Machine-learning estimates, not calculations

Pnma Ca2Si(100) on F-43m GaSb(111)B by ML-predicted r2SCAN+rVV10 => interface separation energy 1.5 J/m2
Fm-3m Ir2P(100) on I41/amd NbBO4(110) by ML-predicted r2SCAN+rVV10 (remark: this method failed a lab check: work of separation) => interface separation energy 1.7 J/m2
rhombohedral NaRhO2(10-14)/cubic RbHgF3(110) junction by ML-predicted r2SCAN+rVV10 => interface separation energy 1 J/m2
Fm-3m Co2MnSn(100) on I41/amd Sn(101) by ML-predicted r2SCAN+rVV10 => interface separation energy 3 J/m2
TaN(10-10) (P-62m)/cubic Na(111) junction by ML-predicted r2SCAN+rVV10 => interface separation energy 1.9 J/m2
orthorhombic RuB2(001)/hexagonal NbSi2(10-10) junction by ML-predicted r2SCAN+rVV10 => interface separation energy 4.9 J/m2
orthorhombic HfSi(210)/hexagonal Pt2B(0001) junction by ML-predicted r2SCAN+rVV10 => interface separation energy 3.7 J/m2
Pm-3n V3Sn(100) on R32 Ni3S2(10-11) by ML-predicted r2SCAN+rVV10 => interface separation energy 3 J/m2